Calculated results with some random noise added

[approximate HSE06 hybrid DFT] zinc-blende aluminum arsenide [F4̄3m, #216], pair made of a C atom occupying an As lattice site and an Al vacancy (remark: C_As–v_Al can rearrange into a lower defect): transition level above valence band (-2/-3) = 1.04 eV
[approximate HSE06 hybrid DFT] 2H-MoS2 [P63/mmc], F on S's site next to F on S's site: transition level above valence band (0/-1) = 1.84 eV
[approximate HSE06 hybrid DFT] CuAu-type In₀.₅Ga₀.₅As, pair made of a C atom occupying an As lattice site and a Zn atom occupying a Ga lattice site, ordered alloy: binding energy (positive if they attract) (between neutral defects) = -0.32 eV
[approximate HSE06 hybrid DFT] diamond cubic silicon, pair made of an Au substitutional and a Bi substitutional: binding energy (positive if they attract) (between neutral defects) = 0.81 eV
[approximate r2SCAN meta-GGA] scandia [Ia3̄, #206], diffusion of O-site C via O vacancies, bixbyite, neutral: migration barrier (in all three dimensions) = 2.28 eV
[approximate HSE06 hybrid DFT] α-quartz SiO2 [P3221], P on Si's site next to Zr on Si's site (remark: the host may rearrange around P_Si–Zr_Si(-1)): binding energy (positive if they attract) (P_Si(-1) + Zr_Si(0) → P_Si–Zr_Si(-1)) = 1.43 eV
[approximate HSE06 hybrid DFT] monoclinic zirconium dioxide, pair made of an Y atom occupying a Zr lattice site and an O vacancy (remark: at or just beyond a band edge in HSE06): transition level above valence band (-1/-2) = 5.19 eV
[approximate HSE06 hybrid DFT] wurtzite GaN [P63mc], Al on Ga's site next to interstitial F (remark: Al_Ga–F_i can rearrange into a lower defect): transition level above valence band (+1/-1) = 0.98 eV